Predictions of a model fitted to DFT for real and hypothetical materials (not first-principles results).

- amorphous Al67Ta27Ti6 oxide: ML-r2SCAN+rVV10 (remark: a learned potential made the glass) formation energy -3.17 eV/atom
- amorphous Ta78Ti11B6Y5 oxide: ML-r2SCAN+rVV10 (remark: a learned potential made the glass) formation energy -3.06 eV/atom
- amorphous La71Al22Hf7 oxide: ML-r2SCAN+rVV10 (remark: a learned potential made the glass) formation energy -3.62 eV/atom
- melt-quenched amorphous W–Al–Se (87 at.% W, 5 at.% Al and 8 at.% Se): ML-r2SCAN+rVV10 (remark: a learned potential made the glass) formation energy 0.34 eV/atom